Neither calculated nor measured, every value below is a machine-learned model's estimate of what the named method would find. Some random noise has been added.

What does ML-predicted HSE06 give for the pairing energy (isolated neutral defects minus neutral pair, positive if bound) of the C_i defect and a single Fe atom replacing Si side by side in SiO2? about 3.4 eV.
The table lists the ML-predicted HSE06 capture energy (drop in energy on adding one neutral interstitial to the neutral cluster) for an interstitial vanadium atom held at a vacant site bordered by two Se in substitutional positions in silicon as 1.7 eV.
As for Sn at a site normally held by Ge next to the As-on-Si substitution in SiGe (F-43m), the pairing energy (isolated neutral defects minus neutral pair, positive if bound) with ML-predicted HSE06 comes out at 0.6 eV.
For one vanadium atom in an interstitial position next to interstitial Ru in germanium, the complex binding energy (sum of the two neutral formation energies minus that of the neutral pair) at the ML-predicted HSE06 level of theory is 1.7 eV.
The ML-predicted r2SCAN+rVV10 value of the relaxed film-substrate work of separation for an interface holding O at an areal density of 4.3 nm^-2 between Ir(111) and ZnGa2O4(001) (spinel structure) (remark: this method failed a lab check: a work of adhesion's change between two substrates) is 0.6 J/m².
For a system consisting of the Ta(110)/C-ended antiperovskite-type Ti3AlC(111) boundary decorated with 3.3 atoms/nm² of Cl (remark: this method has passed no lab check, and failed one on pairs that react), the ML-predicted r2SCAN+rVV10 relaxed work of adhesion is about 2.7 J/m2.
For the segregation energy (minimum dopant energy over interface sites minus its energy within the semiconductor) for Ga occupying one Ge site at the Ge(110) face beneath a layer of YSi (remark: an idealized interface), the ML-predicted r2SCAN value is -0.41 eV.
For one Pt atom in an interstitial position immediately neighbouring an interstitial vanadium atom in silicon, ML-predicted HSE06 gives the neutral-state binding energy as 0.95 eV.
